CsCrP2TeSe6 [C2] by ML-r2SCAN+rVV10 -> CBM effective mass 2.05 m0
orthorhombic Nb2Cr3Y [Fmmm] by ML-r²SCAN -> Drude plasma frequency 2.55 eV
β-Al0.75In0.25GaO3/β-Al1.5Ga0.5O3 heterojunction, (010) orientation, at the in-plane lattice constant of β-Ga2O3 by an ML model of a dielectric-dependent hybrid + SOC (remark: this method failed a lab check) -> hole barrier from β-Al0.75In0.25GaO3 into β-Al1.5Ga0.5O3 0.15 eV
tellurium titanium oxide glass (Te0.51Ti0.49O2) by ML-r2SCAN with HSE06's shift (remark: a learned potential made the glass; this method failed a lab check) -> estimated E_Tauc 3.61 eV
TiN (100) contact to ML Sb2Te3 by ML-r2SCAN+rVV10 with HSE06 band edges (remark: this method failed a lab check) -> n-type Schottky barrier -0.45 eV
tetragonal LaYb2N3 [P4mm], (103) face by ML-r²SCAN -> r2SCAN-calculated sulfur adsorption energy ΔE_S -1.89 eV
triclinic Au3Fe(NO2)4(NO3)16 [P-1], (1-20) face by ML-r2SCAN+rVV10 -> surface energy per unit area 0.24 J/m^2
Ge (110) covered by TaGe2 by ML-r2SCAN with HSE06 band edges (remark: this method failed a lab check) -> n-type Schottky barrier 0.60 eV
trigonal Y9Al5In3Rh3 [P3] by ML-r²SCAN -> estimated electronic band gap 0.00 eV
Pd in Ti at 450 K by ML-r²SCAN -> GB segregation free energy -0.33 eV
monoclinic Cu2WO4 [P2/c], (110) face by ML-r2SCAN+rVV10 -> ionization potential 5.64 eV
monoclinic Pd8Sn2As [C2/m] by ML-r²SCAN -> Drude plasma frequency 4.68 eV